Machine-learning estimates for known or invented materials (not first-principles results).

With an ML model of a learned potential, we obtain for a-GeSiSe (atomic ratio Ge:Si:Se = 27:14:59) a mass density (ρ) of 3.98 g/cm3. Calculations on Mn2CoAl [F-43m] with ML-DFT-r2SCAN yield a G of 95 GPa. Calculations on Pd6Cu5Al [Cmmm] with ML-DFT-r2SCAN yield an unscreened plasma frequency of 5.51 eV. With ML-DFT-r2SCAN, we obtain for Zr<sub>2</sub>ScHfN<sub>4</sub> [R-3m, no. 166] a formation energy from the elements of -2.02 eV per atom. Calculations on the (010) surface of Sc5Al [Cmmm] with ML-RPBE yield a ΔE_N (RPBE) of -3.45 eV. With ML-DFT-r2SCAN, we obtain for the (11-20) facet of CdPm<sub>30</sub>N<sub>30</sub>S [R-3, no. 148] a surface energy σ of 1.34 J/m2. Calculations on a KTaO<sub>3</sub>/SrZrO<sub>3</sub> heterostructure, pseudomorphic on SrTiO<sub>3</sub>(001) with an ML model of a dielectric-dependent hybrid + spin-orbit coupling (remark: this method failed a lab check) yield an E<sub>v</sub>(KTaO<sub>3</sub>) - E<sub>v</sub>(SrZrO<sub>3</sub>) of 0.14 eV. Calculations on a LaGa<sub>0.25</sub>Sc<sub>0.75</sub>O<sub>3</sub>/BaSn<sub>0.5</sub>Ti<sub>0.5</sub>O<sub>3</sub> heterostructure, pseudomorphic on Ca<sub>0.5</sub>Pb<sub>0.5</sub>Sn<sub>0.5</sub>Ti<sub>0.5</sub>O<sub>3</sub>(001) with an ML model of a dielectric-dependent hybrid + spin-orbit coupling (remark: this method failed a lab check) yield an E<sub>v</sub>(LaGa<sub>0.25</sub>Sc<sub>0.75</sub>O<sub>3</sub>) - E<sub>v</sub>(BaSn<sub>0.5</sub>Ti<sub>0.5</sub>O<sub>3</sub>) of 0.35 eV. Calculations on AlZn<sub>6</sub>LiO<sub>8</sub> [C2/m, no. 12] with ML-r²SCAN+rVV10 yield a hole effective mass of 1.76 m₀. Calculations on Th<sub>2</sub>La<sub>2</sub>O<sub>7</sub> [Fd-3m, no. 227] with ML-r²SCAN+rVV10, quasi-harmonic to first order yield a mean linear thermal expansion coefficient at 300 K from r2SCAN of 8.9 ppm/°C. Calculations on the orthorhombic NdRhO<sub>3</sub> (001)/cubic Si (110) heterojunction with ML-r²SCAN+rVV10 with HSE06 band edges (remark: 4f levels left out) yield an E<sub>v</sub>(NdRhO<sub>3</sub>) - E<sub>v</sub>(Si) of -1.05 eV. Calculations on the interface between AlTa and a-HfO<sub>2</sub> with ML-DFT-r2SCAN (remark: a learned potential made the glass; this method failed a lab check) yield a WF_eff of 3.58 eV.